Machine-learning estimates, not calculations

ML-estimated HSE06 run on 4H-SiC, N_Si-Li_i pair finished: defect-pair binding energy for N_Si(+1) + Li_i(+1) → N_Si–Li_i(+2) = 0.21 eV
estimated r2SCAN run on ZrO2, interstitial Si atoms [-2], tetragonal finished: migration energy = 1.21 eV